According to ML-r2SCAN with hybrid band edges, amorphous Hf0.6Sc0.4O1.5 on monolayer MoS2 (remark: a learned potential made the glass; this method failed a lab check) has an electron barrier of 2.67 eV. At the ML-r2SCAN meta-GGA level, LaSi2 (space group I41/amd) shows a mean linear thermal expansion at 300 K of 13.5 ppm/K. According to ML-r2SCAN meta-GGA, MoVZr₃Th₄Hf₃ (space group Fmm2, no. 42) has a shear modulus of 37.2 GPa. At the ML-r2SCAN+rVV10 with HSE06 band edges level, the osmium(0001)/cadmium fluoride (110) interface shows an electron barrier of 0.82 eV. At the ML-r2SCAN meta-GGA level, orthorhombic NbBiO₄ shows an electronic permittivity by r2SCAN of 5.51. At the ML-HSE06 hybrid DFT level, Gd2Ti2O5Se2 (space group I4/mmm) shows a predicted band gap of 1.34 eV. According to ML-HSE06 hybrid DFT, Ce₂CsHO₃ (space group Immm, no. 71) has an electronic permittivity of 4.09. According to ML-r2SCAN+rVV10, Si₁₂H₁₀CdN₂O₄ (space group I4₁22, no. 98) has an energy of formation of -0.65 eV/atom. At the ML model of the study of a defect (r2SCAN+rVV10, against HSE06's band edges) level, Cl on Te's site in Zn4Te3Se (space group P-43m) (remark: further charges may be stable) shows a defect's formation energy in mid-gap, under the growth that favours it of 0.67 eV. At the ML-HSE06 hybrid DFT level, a Va_Si center in Mg₅Si₂AsN₅ (space group I4̄2d, no. 122) (remark: further charges may be stable) shows a transition level above valence band (0/-1) of 1.94 eV. According to an ML model of a dielectric-dependent hybrid + spin-orbit coupling, La0.5Bi0.5ScO3/BaTi0.5Ge0.5O3 on KNb0.5Sb0.5O3(001) (remark: this method failed a lab check) has an electron barrier from the first layer into the second of -0.46 eV. According to ML-r2SCAN meta-GGA, a dilute Ir impurity in face-centered tetragonal In has a heat of solution from its element of 0.75 eV. At the ML-r2SCAN meta-GGA level, PdPt (space group C2/m) shows a plasma frequency of 6.24 eV. At the ML-r2SCAN meta-GGA level, F in Al at 500 K shows a free energy of segregation to grain boundaries of -0.77 eV. At the ML model of a dielectric-dependent hybrid + spin-orbit coupling level, BiScO3/LaAl0.5Bi0.5O3 on PbTiO3(001) (remark: this method failed a lab check) shows an electron barrier from the first layer into the second of -0.16 eV. At the ML-r2SCAN with hybrid band edges level, amorphous Pr0.9Ti0.1O0.94N0.4 on 4H-SiC (remark: a learned potential made the glass; this method failed a lab check; 4f levels left out) shows an electron barrier of -0.37 eV. According to ML-r2SCAN meta-GGA, CaMg2N2 (space group P-3m1) has an electronic permittivity by r2SCAN of 5.12. At the ML-r2SCAN+rVV10 level, gallium arsenide (100) (F4̄3m) on a zinc phosphide (001) (P4₂/nmc) substrate (remark: this method failed a lab check) shows a work of separation of 1.41 J/m². According to ML-r2SCAN with HSE06 band edges, Ni₃Sb/O-terminated diamond(111) (remark: this method failed a lab check) has an electron barrier of 3.88 eV. According to ML-r2SCAN meta-GGA, In₄Rh₅Ta (space group Pmm2, no. 25) has a plasma frequency of 3.63 eV. At the ML-r2SCANh level, C₃₂H₃₇BrO₅ (space group P1, no. 1) (remark: without LO-TO splitting) shows a top optical phonon of 3168 cm-1. According to ML-r2SCANh, AgAl₃Se₄O₁₃ (space group P1, no. 1) has a predicted band gap of 4.63 eV. According to ML-r2SCAN meta-GGA, amorphous indium-antimony-tellurium-sulfur (24 at.% In, 15 at.% Sb, 31 at.% Te and 30 at.% S) (remark: a learned potential made the glass) has a static dielectric constant of 26.8. According to ML-r2SCAN meta-GGA, Bi₁₆La₁₆O₄₇S (space group P1, no. 1) has a mean electron mass of 1.10 m_e. At the ML-r2SCAN meta-GGA level, TiMg₂SiN₄ (space group I4̄2m, no. 121) (at 300 kelvin) shows an isotopically pure lattice thermal conductivity of 64 W/(m K). According to ML-r2SCAN meta-GGA, PtZn₁₂Mg₄Ca₂Ba₂ (space group I4/mmm, no. 139) has a bulk modulus of 49.1 GPa. According to ML-r2SCAN meta-GGA, ZrTi6FeSb6Pd (space group P-1) has a shear modulus of 52 GPa. At the ML-r2SCAN+rVV10 level, strontium oxide (100) (Fm3̄m) on a zirconium germanate (110) (I4₁/amd) substrate (remark: this method failed a lab check) shows a work of separation of 0.78 J/m². At the ML-HSE06 hybrid DFT level, Cu2Ga2In4TeS9 (space group P1) shows a predicted band gap of 1.75 eV. According to ML-r2SCAN meta-GGA, La₃ScO₆ (space group Cmc2₁, no. 36) has a hole mass of 4.1 m_e. According to ML-r2SCAN+rVV10, the (311̄) Fe₅O₇ surface (space group C2/m, no. 12) has a work function of 4.98 eV. According to ML-r2SCAN+U, CaRh2(PO4)2(OH) (space group Pbam) has a shear modulus of 60 GPa.